Estimates, from a fitted model

ML-estimated volume per atom [Å³ per atom]
ClMn4Na11O16: 12.8
intermetallic LuCo4Au: 14.2
hexagonal B4C4Cs2H2NiO (P61): 14.9
Ba2Cu0.3Ni0.7Sn2O6Br2: 18.9
FeI3Cl6: 31
K2BaTi2Si4O14: 13.5
intermetallic Yb3W: 30
K2MoSO6: 16.4
Ba3CdO6Pt: 16.1
Li3CaFeP3 (lithium calcium iron phosphide): 16.4
Ta2Re4F10O: 14.4
Co3Mo4O24P6: 11.9
V2SbH7O5: 10.0
Cs2MgP2WO10: 15.7
Ba3MgO4 (barium magnesium oxide): 18.6
intermetallic AlPd0.8Rh1.2: 13.8
intermetallic Ce5Al3: 28
Rb2TaCuTe4 (rubidium tantalum copper telluride): 36
HoBAl: 16.4
monoclinic Ba2MnNiIF7 (P21/m): 17.6
CrBCO4: 10.7
orthorhombic AsH6N2F5 (Pnma): 9.7
GdP4HO12: 12.5
Rb2NaGaSb3F15: 16.3
ScH2PbSeBr: 20
AgAs12P4O12Cl: 19.4
InSCl4: 28
CaTb2Te4: 33
NiBLa: 17.0
P3Cu4Si4: 16.2
Nd5N3: 21
intermetallic Ti0.96Zr0.04: 17.8